{"formula": "CB2O5", "sg": "P21/c", "xc": "ML-r2SCANh", "ε∞": 2.61}
{"formula": "ZnAlP3", "sg": "Pnn2", "xc": "ML-r2SCAN", "electronic part of the relative permittivity at the r²SCAN level": 8.7}
{"formula": "Cs4OF2", "sg": "Cmmm", "xc": "ML-HSE06", "ε∞": 2.70}
{"formula": "C6Y2Al4O15", "sg": "C2", "xc": "ML-HSE06", "ε∞": 3.11}
{"formula": "YSnF7", "sg": "P21", "xc": "ML-HSE06", "ε∞": 2.10}
{"formula": "PuMoF5", "sg": "P-3c1", "xc": "ML-HSE06", "ε∞": 2.74}
{"formula": "Ca2SrWN4", "sg": "Pmn21", "xc": "ML-HSE06", "ε∞": 4.45}
{"formula": "K4Eu3AlP5O19", "sg": "C2/c", "xc": "ML-HSE06", "ε∞": 2.62}
{"formula": "Ti3La2O9", "sg": "C2/c", "xc": "ML-HSE06", "ε∞": 5.38}
{"formula": "Ga4GeSb2Te", "sg": "I-42m", "xc": "ML-r2SCAN", "ε∞": 14.8}
{"formula": "Sr2TiOF6", "sg": "Cc", "xc": "ML-r2SCAN", "electronic part of the relative permittivity at the r²SCAN level": 2.61}
{"formula": "CrCoO3", "sg": "Fdd2", "xc": "ML-r2SCAN", "electronic part of the relative permittivity at the r²SCAN level": 7.91}